Surrogate-model predictions

| Crystal | Space group | System | Method | Remark | Result |
|---|---|---|---|---|---|
| diamond cubic Si | Fd-3m | complex of a single S atom replacing Si and the Ni_i defect at nearest-neighbour separation | ML-HSE06 | - | defect-pair binding energy for S_Si(+1) + Ni_i(0) → S_Si–Ni_i(+1) 0.2 eV |
| wurtzite AlN | P63mc | nearest-neighbour configuration of an extra N atom between lattice sites and Ca substituting for Al | ML-predicted HSE06 | - | binding energy in the neutral charge state 2.25 eV |
| bulk 2H-WSe2 | - | beryllium at a tungsten site next to interstitial oxygen | ML-HSE06 | shallow levels aren't counted | ε(-2/-3) − E_V 1.26 eV |
| Hf0.5Zr0.5O2 in hafnia's polar orthorhombic form, with Hf and Zr in alternate (001) planes | - | nearest-neighbor pair of a Re_Hf substitution and a magnesium atom occupying a zirconium site | ML-HSE06 | shallow levels aren't counted | charge transition level (+1/0) below the conduction band minimum 2.85 eV |
| diamond | - | nearest-neighbour configuration of Au at a site normally held by C and the P_C substitutional defect | ML-HSE06 | - | binding energy (positive if they attract) (between neutral defects) 4.95 eV |
| ZrSiO4 | I41/amd | +2 state of Be_int, zircon-type | ML-estimated HSE06 | - | migration barrier 0.42 eV |
| theta-Al2O3 | C2/m | complex of La on the Al site and P substituting for Al | ML-estimated HSE06 | shallow levels aren't counted | E(+2/0) − E_VBM 4.31 eV |
| germanium | - | As_Ge-Li_i complex | estimated HSE06 | shallow levels aren't counted | ε(+2/0) above the valence band maximum 0.56 eV |
| tetragonal SrTiO3 | - | calcium replacing a strontium atom paired with silicon replacing an oxygen atom | surrogate HSE06 | - | binding energy with pair and constituents neutral 0.13 eV |
| wurtzite GaN | - | complex of a P_N substitution and a nickel interstitial | ML-HSE06 | - | reaction energy gain for P_N(0) + Ni_i(+2) → P_N–Ni_i(+2) 0.34 eV |
| zinc-blende InP | - | Si at a site normally held by P next to substitutional Ga on the P site | estimated HSE06 | shallow levels aren't counted | energy of the -1/-2 transition below the conduction band bottom 0.18 eV |
| β-Si3N4 | - | B on Si's site next to interstitial Li | ML-predicted HSE06 | - | binding energy (attraction positive) for B_Si(0) + Li_i(+1) → B_Si–Li_i(+1) 0.47 eV |
| hexagonal La2O3 | - | interstitial I atom in charge state +3 | ML-HSE06 | - | migration barrier 1.44 eV |
| monoclinic Ga2O3 | - | Mo atom occupying a Ga site paired with Mo replacing a Ga atom | surrogate HSE06 | shallow levels aren't counted | ε(+1/0) measured down from the conduction band edge 1.11 eV |
| fcc Rh | - | vacancy-assisted Ga on Rh sites (with V_Rh) | ML-predicted r2SCAN | - | kinetic barrier to long-range diffusion 1.76 eV |
| wurtzite ZnO | P63mc | complex of a Li_Zn substitution and a strontium atom occupying a zinc site | estimated HSE06 | shallow levels aren't counted | 0/-1 level relative to the VBM 0.36 eV |